These calculated values have been blurred a little, so none is exact

monoclinic hafnium dioxide, La-for-Hf substitution complexed with a W-for-Hf substitution / approximate DFT-HSE06 / charge-state transition level (2+/+) referenced to the VBM: 0.76 eV